At the ML-r2SCAN level, NiReGe₂ in #123 shows a states at Fermi level of 0.418 per eV per atom.
According to ML-r2SCAN, IrZr₂Sb in #11 has a states at Fermi level of 0.67 per eV per atom.
According to ML-r2SCAN, Cu₄VSc₃Ge₃Te in #186 has a states at Fermi level of 0.193 per eV per atom.
According to ML-r2SCAN, Lu3Ni8Sn4 in P4mm has a states at Fermi level of 0.66 per eV per atom.